Estimated by a model fitted to DFT

* monoclinic hafnium oxide [No. 14], Cd(Hf)-Zr(Hf) pair: ML-HSE06 (remark: shallow levels aren't counted) transition level below conduction band (+1/0) 5.32 eV